Estimated by a model fitted to DFT

crystal; symmetry; case; functional; remark; result
zinc-blende GaP; -; nearest-neighbor pair of a copper atom at an interstitial site and a tellurium atom occupying a phosphorus site; surrogate HSE06; shallow levels aren't counted; ε(+2/0) referenced to the valence band edge 1.47 eV
bixbyite Y2O3; -; Te_O-Ti_Y pair; estimated HSE06; shallow levels aren't counted; +3/+1 level relative to the VBM 1.45 eV
zinc-blende GaSb; -; complex of a single Ag atom replacing Ga and the Y_Ga substitutional defect at nearest-neighbour separation; estimated HSE06; shallow levels aren't counted; transition level above valence band (0/-1) 0.14 eV
diamond cubic Si; Fd-3m; C on Si's site next to interstitial vanadium (V, which isn't a vacancy); ML-estimated hybrid DFT (HSE06); shallow levels aren't counted; trap level Et − Ev (+1/+2) 0.32 eV
rutile SnO2; -; Sb occupying one Sn site in the first coordination shell of a single Cu interstitial; ML-HSE06; shallow levels aren't counted; thermodynamic +3/+2 level above the valence band 1.07 eV
m-HfO2; -; F at an interstitial site in the first coordination shell of interstitial Mn; surrogate HSE06; shallow levels aren't counted; ε(-1/-2) above the valence band maximum 4.61 eV
c-BAs; -; 1NN complex of one Ta atom in place of a host B atom with an interstitial H atom; ML-estimated HSE06; shallow levels aren't counted; 0/-1 level, VBM-referenced 1.82 eV
β-Ga2O3; C2/m; N at an interstitial site and one Cr atom in an interstitial position side by side; surrogate HSE06; shallow levels aren't counted; transition level above valence band (+3/+2) 1.24 eV
2H-WSe2; -; Be atom occupying a W site paired with P at a Se site; ML-estimated HSE06; shallow levels aren't counted; transition level above valence band (-1/-2) 0.98 eV
low quartz (SiO2); -; copper on the silicon site paired with niobium on the silicon site; ML-predicted HSE06; shallow levels aren't counted; thermodynamic 0/-1 level above the valence band 2.77 eV
zinc-blende AlAs; -; C on the Al sublattice immediately neighbouring a single Cu interstitial; estimated HSE06; shallow levels aren't counted; ε(+2/0) referenced to the valence band edge 0.96 eV
θ-Al2O3; -; Te-on-O substitution next to the C-on-O substitution; ML-predicted HSE06; shallow levels aren't counted; +2/+1 level relative to the VBM 2.56 eV
crystalline InGaZnO4, with Ga and Zn ordered in rows; -; extra Fe atom between lattice sites and the Ba_Ga substitutional defect on neighbouring sites; ML-HSE06; shallow levels aren't counted; thermodynamic charge transition level (+1/0) from the valence band 2.14 eV
bulk 2H-MoS2; -; Ge at a site normally held by Mo directly beside substitutional P on the S site; surrogate HSE06; shallow levels aren't counted; location of ε(-2/-3) above the valence band edge 1.42 eV
Cu2O; Pn-3m; Cl interstitial beside a F_O substitution; ML-predicted HSE06; shallow levels aren't counted; +1/0 charge-state transition energy above the VBM 0.02 eV
wurtzite AlN; P63mc; Mn on Al's site next to S on N's site; surrogate HSE06; shallow levels aren't counted; +1/0 level relative to the VBM 1.79 eV